These calculated values have been blurred a little, so none is exact

β-Si3N4 [P63/m], C on Si's site next to C on Si's site by approximate HSE06 (remark: C_Si–C_Si(-4) may not be converged; C_Si(-4) can rearrange into a lower defect; some electrons of C_Si(-4) may be the host's own; C_Si(-4) may not be converged) -> Fermi-level-dependent binding energy at the conduction band's bottom -0.05 eV
monoclinic HfO2, N on O's site by approximate HSE06 (remark: N_O(+5) may not be converged) -> depth of the +5/+4 level below the CBM 4.86 eV
alpha-Al2O3 [R-3c], Ti replacing an Al atom next to interstitial H by approximate HSE06 -> neutral complex dissociation energy 1.53 eV
InGaZnO4 [P2/m], N atom occupying an O site, an ordered alloy by approximate HSE06 (remark: N_O(+4) may not be converged) -> +4/0 ionization level above the VBM 1.17 eV
wurtzite AlN [P63mc], Li in place of one Al atom paired with O substituting for N by approximate HSE06 -> charge-neutral pair binding energy 6.27 eV
HfZrO4 [Pc], complex of Ga replacing a Hf atom and a Ti atom occupying a Hf site, an ordered alloy by approximate HSE06 -> transition level below conduction band (0/-1) 4.58 eV
silicon, complex of Au on the Si sublattice and S occupying one Si site at nearest-neighbour separation by approximate HSE06 -> +1/0 ionization level above the VBM 0.56 eV
wurtzite GaN, one Cd atom in place of a host Ga atom directly beside an empty Ga lattice site by approximate HSE06 (remark: Cd_Ga–v_Ga(0) can rearrange into a lower defect; the host may rearrange around Cd_Ga–v_Ga(0); Cd_Ga–v_Ga can rearrange into a lower defect) -> ε(0/-2) above the valence band maximum 1.34 eV